Rough figures, taken from calculations and perturbed at random

Within approximate HSE06, C on O's site next to interstitial H in monoclinic ZrO2 in P21/c is found to have an E(3+/+) - E_VBM of 2.15 eV.

The F_C–F_i pair in 4H-carborundum in P63mc was studied in approximate HSE06, where its E(2+/+) - E_VBM equals 2.01 eV.

The C_O–Si_In pair in bixbyite diindium trioxide was studied in approximate HSE06 (remark: the host may rearrange around C_O–Si_In(+7); C_O–Si_In(+7) may not be converged; C_O–Si_In(+5) has rearranged away from the named sites; C_O–Si_In(+5) may not be converged), where its E(7+/5+) - E_VBM equals 1.17 eV.

Within approximate HSE06, interstitial Ga in beta-Ga2O3 in C2/m is found to have an E(3+/+) - E_VBM of 3.65 eV.

The B_Si–Se_Si pair in Si (elemental silicon) was studied in approximate HSE06, where its E(+/0) - E_VBM equals 0.9 eV.

The Y_Hf–Y_Hf pair in m-hafnium(IV) oxide was studied in approximate HSE06 (remark: the host may rearrange around Y_Hf–Y_Hf(+1)), where its E(+/0) - E_VBM equals 0.51 eV.

Within approximate HSE06, Al on Ge's site next to F on O's site in alpha-quartz GeO2 in P3121 (remark: Al_Ge–F_O(-2) is lower with its parts further apart) is found to have an E(0/2-) - E_VBM of 5.7 eV.

Ge on Al's site next to Hf on Al's site in α-Al2O3 in R-3c was studied in approximate HSE06, where its E(2+/0) - E_VBM equals 4.08 eV.

The Li_Ga–Li_Ga pair in GaN (gallium mononitride) was studied in approximate HSE06 (remark: Li_Ga–Li_Ga(-4) may not be converged), where its E(3-/4-) - E_VBM equals 2.48 eV.

Within approximate HSE06, P on In's site next to S on P's site in zinc-blende InP in F-43m (remark: at or just beyond a band edge in HSE06) is found to have an E(2+/+) - E_VBM of -0.1 eV.

A vacancy of Al next to a vacancy of N in wurtzite AlN in P63mc was studied in approximate HSE06, where its E(3+/2+) - E_VBM equals 0.89 eV.

The point defect Re_Mo in 2H-moly disulfide in P63/mmc was studied in approximate HSE06 (remark: the donor level of Re_Mo is probably too deep; at or just beyond a band edge in HSE06), where its E(0/-) - E_VBM equals 1.78 eV.

Within approximate HSE06, the Si_C–V_C pair in C (carbon) in Fd-3m is found to have an E(+/0) - E_VBM of -0.33 eV.

The Mg_Zn–V_Zn pair in ZnO (zinc monoxide) was studied in approximate HSE06, where its E(+/0) - E_VBM equals 0.34 eV.

Within approximate HSE06, the N_B–H_i pair in hexagonal boron nitride (remark: some electrons of N_B–H_i(-3) may be the host's own; N_B–H_i(-3) may not be converged) is found to have an E(2-/3-) - E_VBM of 5.05 eV.

The Hf_Y–H_i pair in C-type yttrium sesquioxide was studied in approximate HSE06 (remark: at or just beyond a band edge in HSE06), where its E(-/2-) - E_VBM equals 5.71 eV.

Within approximate HSE06, the As_Ga–Si_Ga pair in GaAs (gallium monoarsenide) is found to have an E(2+/+) - E_VBM of 0.56 eV.

The F_O–H_i pair in bromellite (beryllium monoxide) was studied in approximate HSE06 (remark: some electrons of F_O–H_i(-4) may be the host's own; F_O–H_i(-4) may not be converged), where its E(2-/4-) - E_VBM equals 9.34 eV.

Within approximate HSE06, the point defect B_Si in Si2N2O (disilicon dinitride oxide) in Cmc21 is found to have an E(+/0) - E_VBM of 0.01 eV.

Within approximate HSE06, the V_La–V_O pair in hexagonal lanthanum sesquioxide is found to have an E(-/2-) - E_VBM of 4.02 eV.

The Ge_Si–N_O pair in α-quartz silicon(IV) oxide in P3221 was studied in approximate HSE06, where its E(0/-) - E_VBM equals 3.31 eV.

The V_Al–V_As pair in AlAs (aluminium arsenide) was studied in approximate HSE06, where its E(+/0) - E_VBM equals 0.69 eV.

Within approximate HSE06, the N_O–V_O pair in cubic scandium sesquioxide in Ia-3 is found to have an E(+/0) - E_VBM of 3.54 eV.

The Ga_Hf–La_Hf pair in HfZrO4 (hafnium zirconate) in Pc (ordered mixed crystal) was studied in approximate HSE06 (remark: the host may rearrange around Ga_Hf–La_Hf(+1); a lower state of Ga_Hf–La_Hf(+1) may be missing; the host may rearrange around Ga_Hf–La_Hf(0)), where its E(+/0) - E_VBM equals 0.56 eV.